## monoclinic Sr3Th2HfN6 [C2/m]
ML-r2SCAN with spin–orbit coupling results
k-linear spin-splitting coefficient of the valence band: 0.000 eV Å

## monoclinic C6H16Cl6TiN2S2 [P21/c]
ML-r2SCAN with spin–orbit coupling results
k-linear spin-splitting coefficient of the valence band: 0.000 eV Å

## tetragonal Ag2CaTa2O7 [I4/mmm]
ML-r2SCAN with spin–orbit coupling results
k-linear spin-splitting coefficient of the valence band: 0.000 eV Å

## trigonal Cs3SrBe2Cl9 [P-3m1]
ML-r2SCAN with spin–orbit coupling results
k-linear spin-splitting coefficient of the valence band: 0.000 eV Å